# Surrogate-model predictions for possibly hypothetical materials (not simulated directly)

- antifluorite Be2C, N_C: ML-r2SCAN with HSE06 band edges (remark: further charges may be stable) E(+1/0) - E_VBM 1.88 eV
- Sb3Pd/amorphous Al2O3: ML-r2SCAN meta-GGA (remark: a learned potential made the glass) work of adhesion W_ad for rigid separation 0.19 J/m^2
- NbCoNiIn (F-43m): ML-r2SCAN meta-GGA estimated energy gap 0.00 eV
- ZrAgZn2(331) surface (Fm-3m, #225): ML-r2SCAN meta-GGA surface energy σ 1.49 J/m^2
- Cu2As2O7 (P21/c, #14): ML-r2SCAN+U incompressibility 83 GPa
- amorphous Sr36Ta35Ti21Si8 oxide: an ML model of a learned potential density ρ 5.42 g/cm^3
- In24Sb21Te55 glass: ML-r2SCAN+rVV10 (remark: a learned potential made the glass) Young's modulus 24.4 GPa
- Si10As16Te28Se46 glass: ML-HSE06 hybrid DFT (remark: a learned potential made the glass) estimated energy gap excluding band tails 1.88 eV